Surrogate-model predictions

Compound  Theory  Remark  Result
P6/mmm SrAg5(11-21) on R-3 ZnSnF6(01-12)  ML-predicted r2SCAN+rVV10  this method failed a lab check: work of separation  work of separation (WoS) 0.97 J/m²
cubic MgAu(100) deposited on cubic Rb2Te(111)  ML-predicted r2SCAN+rVV10  this method failed a lab check: work of separation  work of separation (WoS) 0.5 J/m²
cubic PrB6(111) deposited on orthorhombic Ca3VN3(010)  ML-predicted r2SCAN+rVV10  this method failed a lab check: work of separation  work of separation (WoS) 1.09 J/m²
tetragonal Nb4O5(101) deposited on trigonal La2O3(0001)  ML-predicted r2SCAN+rVV10  this method failed a lab check: work of separation  work of separation (WoS) 1.79 J/m²
tetragonal Hf2Si(001) deposited on tetragonal PdS(100)  ML-predicted r2SCAN+rVV10  this method failed a lab check: work of separation  work of separation (WoS) 4.47 J/m²
Pm-3m HfRu(111) on I4/mcm TlSe(100)  ML-predicted r2SCAN+rVV10  this method failed a lab check: work of separation  work of separation (WoS) 2.57 J/m²
cubic YB12(110) deposited on tetragonal CsAuCl3(112)  ML-predicted r2SCAN+rVV10  this method failed a lab check: work of separation  work of separation (WoS) 1.27 J/m²
Pb(001) on a Ta-ended tungsten carbide-structured TaN(10−12) substrate  ML-predicted r2SCAN+rVV10  this method has passed no lab check, and failed one on pairs that react  interfacial cleavage energy 2.32 J/m²
cubic Si(100) deposited on orthorhombic FeP2(101)  ML-predicted r2SCAN+rVV10  -  work of separation (WoS) 2.33 J/m²
hexagonal Ho(0001) deposited on tetragonal PdHg(110)  ML-predicted r2SCAN+rVV10  -  work of separation (WoS) 2.98 J/m²
cubic ZrRu(110) deposited on orthorhombic FeB(001)  ML-predicted r2SCAN+rVV10  -  work of separation (WoS) 3.83 J/m²
tetragonal YSi2(001) deposited on orthorhombic Ba2PdF6(100)  ML-predicted r2SCAN+rVV10  this method failed a lab check: work of separation  work of separation (WoS) 0.99 J/m²